Predictions of a model fitted to DFT for known or invented materials (not calculations).

crystal & space group & functional & resistivity at 300 K [μΩ cm] \\
\hline
DyCuZnSi2 & I-4m2 & ML-DFT-r2SCAN & 21 \\